Estimates from a network trained on simulations for known or invented materials:

Calculations on an Os (0001)/CaCO3 (10−14) (calcite type) stack with ML-r2SCAN+rVV10 with HSE06 band edges yield an electron barrier of 3.86 eV.
With ML-r2SCAN+rVV10, we obtain for non-crystalline lead-silicon-selenium (50 at.% Pb, 24 at.% Si and 26 at.% Se) (remark: a learned potential made the glass) a formation energy of -0.15 eV/atom.
With ML-r2SCAN with HSE06 band edges, we obtain for Ta3Sb on InAs(110) (remark: this method failed a lab check) an electron barrier of -0.39 eV.
With ML-r2SCAN, we obtain for Lu2Al3Ga2Ag2 (space group P-1) a shear modulus of 50 GPa.
Calculations on a nitrogen interstitial in ordered In0.25Al0.75N (space group Cm, #8) with ML-HSE06 (remark: further charges may be stable) yield a transition level above valence band (0/-1) of 2.34 eV.
With ML-r2SCAN+D4, we obtain for Th2CTe2 (space group P-3m1) a shear modulus of 18.4 GPa.
With ML-r2SCAN, we obtain for the AlGaN2 (10-10)/ScIn3 interface an interface energy of 0.38 J/m².
With ML-r2SCAN+rVV10, we obtain for the PtCuTe4(100) surface (space group P2/m, #10) a surface energy of 0.38 J/m².
With ML-r2SCAN+rVV10, we obtain for Xe (111) on top of NdSe (100) (remark: this method failed a lab check) a work of separation of 0.24 J/m².
Calculations on Cr4Y3LaS12 (space group Im-3, #204) with ML-r2SCAN+U (remark: without LO-TO splitting) yield a highest zone-center phonon frequency of 364 cm⁻¹.
Calculations on the Ge (100)/Sc3CoC4 interface with ML-r2SCAN with HSE06 band edges (remark: this method failed a lab check) yield an electron barrier of 0.36 eV.
Calculations on a W3Lu gate electrode on amorphous HfO2 with ML-r2SCAN (remark: a learned potential made the glass) yield a unrelaxed work of separation of 3.46 J/m².
Calculations on W9Mo12Co8Ta4Hf3 (space group Immm, #71) with ML-r2SCAN yield a formation energy of -0.09 eV per atom.
Calculations on S15H8FNO2 (space group P-1, #2) with ML-r2SCAN+rVV10 yield a hole mass of 7.1 m_e.
With ML-r2SCAN, we obtain for the TaRhO4(110) surface (space group Cmmm, #65) a work function of 6.00 eV.
With ML-r2SCAN, we obtain for HfZr2InN4 (space group P4/mmm, #123) a bulk modulus of 202 GPa.
With ML-r2SCAN, we obtain for CuYTeAs (space group P21/c, #14) an electronic permittivity of 16.6.
With ML-r2SCAN+U, we obtain for AlCoPdO4 (space group Pccn, #56) (remark: without LO-TO splitting) a highest zone-center phonon frequency of 766 cm⁻¹.
Calculations on non-crystalline Al/Mg-doped SiO2 (19 cation % Al and 4 cation % Mg) with ML-r2SCAN (remark: a learned potential made the glass) yield a formation energy of -2.94 eV/atom.
With an ML model of the study of adsorption in HSE06 (starting from r2SCAN+rVV10's structures), we obtain for the Ti8O13(130) surface (space group C2/m, #12) an adsorption energy of S by HSE06 of -1.23 eV.
Calculations on WZr2K4I3Cl11 (space group P1, #1) with ML-r2SCAN yield a shear modulus of 5.4 GPa.
Calculations on C and B on each other's sites in Th3B3C2N (space group P4122) (charge: 0) with ML-r2SCAN yield an energy to exchange two nearby atoms of 0.26 eV.
Calculations on the Er2Si3Sn4(10-12) surface (space group P63/mcm, #193) with ML-r2SCAN yield a work function of 4.13 eV.
With ML-RPBE, we obtain for the Y4SbTe7(001) surface (space group P-4m2, #115) an adsorption energy of N by RPBE of 0.70 eV.